Estimates for ideal, clean interfaces

Fm-3m LaTe(100) on R-3m Bi(01-12) was studied in ML-estimated r2SCAN+rVV10, where its work of separation equals 1.29 J/m².

P4/mmm TaRu(110) on F-43m GaAs(110) was studied in ML-estimated r2SCAN+rVV10 (remark: this method failed a lab check: work of separation), where its work of separation equals 2.6 J/m².

a K(110)/NiGe(111) (MnP type) stack was studied in ML-estimated r2SCAN+rVV10 (remark: this method has passed no lab check, and failed one on pairs that react), where its work of separation equals 1.2 J/m².

I4/m Nb5Se4(100) on Pm-3m LaPb3(110) was studied in ML-estimated r2SCAN+rVV10, where its work of separation equals 0.9 J/m².

Within ML-estimated r2SCAN+rVV10, Pm-3m PrB6(111) on P4/mmm Ba2Nb5O9(001) is found to have a work of separation of 1.13 J/m².

Within ML-estimated r2SCAN+rVV10, Fm-3m Pd(100) on P63/mmc Zr(10-11) is found to have a work of separation of 5.28 J/m².

Within ML-estimated r2SCAN+rVV10, ZrRh$_{3}$(111) [Pm$\bar{3}$m] on top of BaMg$_{2}$Sb$_{2}$(10$\bar{1}$1) [P$\bar{3}$m1] (remark: this method failed a lab check: work of separation) is found to have a work of separation of 1.91 J/m².

Ni$_{3}$Si(100) [Pm$\bar{3}$m] on top of BeAl$_{2}$O$_{4}$(100) [Pnma] was studied in ML-estimated r2SCAN+rVV10 (remark: this method failed a lab check: work of separation), where its work of separation equals 1.94 J/m².

Within ML-estimated r2SCAN+rVV10, Ta$_{2}$C(10$\bar{1}$0) [P$\bar{3}$m1] on top of NaBr(100) [Fm$\bar{3}$m] (remark: this method failed a lab check: work of separation) is found to have a work of separation of 0.92 J/m².

Within ML-estimated r2SCAN+rVV10, a Pb(001)/AlN(11$\bar{2}$0) (wurtzite type) stack (remark: this method failed its lab check) is found to have a work of separation of 0.68 J/m².

Within ML-estimated r2SCAN+rVV10, P63/mmc Ti2AlC(0001) on Pm-3m MgAg(111) is found to have a work of separation of 2.91 J/m².

P-62m Pd2Ge(11-21) on P42/mnm MgF2(101) was studied in ML-estimated r2SCAN+rVV10 (remark: this method failed a lab check: work of separation), where its work of separation equals 0.47 J/m².